Approximate values from a learned model for possibly hypothetical materials (not first-principles results).

We ran ML-r2SCAN+rVV10 with HSE06 band edges on I substituting for Te (I_Te) in ordered Ba0.5Ca0.5Te2 (#125) (remark: further charges may be stable) and found that its (-1/0) CTL above the VBM is 0.25 eV.
When the (0001) surface of CoAg3 (P63/mmc) is calculated with ML-RPBE, the ΔE_N (RPBE) is 1.40 eV.
We ran ML-r2SCAN on a largely disordered LaMg/Al2O3 gate stack, with 7 interfacial O atoms per nm² (remark: a learned potential made the glass; this method failed a lab check) and found that its effective work function is 3.05 eV.
We ran ML-r2SCAN on TiTa14Cr (#65) and found that its formation energy is 0.05 eV per atom.
When Y2Rh5ZnGa2 (P4/mbm) is calculated with ML-r2SCAN, the estimated band gap is 0.00 eV.
When the Ru2Si/AlAs(001) interface is calculated with ML-r2SCAN, the interfacial energy σ is 1.13 J/m^2.
We ran ML-HSE06 + SOC on the In0.4375Ga0.5625Sb–In0.75Ga0.25As0.25P0.75 heterointerface, pseudomorphic on InAs(110) (remark: this method failed a lab check) and found that its CBO (In0.75Ga0.25As0.25P0.75 relative to In0.4375Ga0.5625Sb) is -0.67 eV.
We ran ML-RPBE on the (102) facet of ZrPdP (#59) and found that its ΔE_Cl (RPBE) is -1.97 eV.
When Pt in dilute solid solution in niobium is calculated with ML-r2SCAN, the dissolution energy from the elemental solute is -1.91 eV.
When Ta2Se/monolayer InSe is calculated with ML-r2SCAN+rVV10 with HSE06 band edges (remark: this method failed a lab check), the Schottky barrier height for electrons is 0.06 eV.
We ran ML-r2SCAN+U on CePr2Y3Cl6O6 (P4mm) and found that its m_h is 43 m_e.
We ran ML-HSE06 + SOC on the Al0.5Ga0.5As0.625P0.375–In0.0625Al0.9375As0.375P0.625 heterointerface, pseudomorphic on AlP0.8125Sb0.1875(001) (remark: this method failed a lab check) and found that its VBO (Al0.5Ga0.5As0.625P0.375 relative to In0.0625Al0.9375As0.375P0.625) is 0.36 eV.
When Rh10Si2O19 (#36) is calculated with ML-HSE06, the estimated band gap is 2.10 eV.
When CaSmSi3Sn3Ge4 (#164) is calculated with ML-r2SCAN, the K_0 is 61 GPa.
We ran ML-r2SCAN+rVV10 with HSE06 band edges on a Se vacancy (V_Se) in InPSe3S (#2) (remark: further charges may be stable) and found that its (0/+1) CTL above the VBM is 0.53 eV.
When amorphous Te0.58La0.33Al0.09O1.439N0.234 is calculated with an ML model of a learned potential, the mass density (ρ) is 5.08 g/cc.